Estimates, from a fitted model

Columns: ML-estimated highest Γ-point phonon frequency [cm-1]; ML-estimated Young modulus [GPa]; ML-estimated enthalpy of formation ΔH_f [eV/at.]
Na3Ag3Ir2O7 637, 69, -0.98
LaSi5Rh 430, 152, -0.58
CaFeMgRh2O6 647, 175, -1.91
monoclinic CaZnGe2S6 (#15) 448, 58, -0.96
Sr2Eu0.05Sn0.95S4 370, 49.1, -1.66
CrCu(TaS3)2 430, 82, -0.97
Ba11C2N10 1550, 41.3, -0.80
rhombohedral MnTiSe3 (#148) 277, 68, -1.06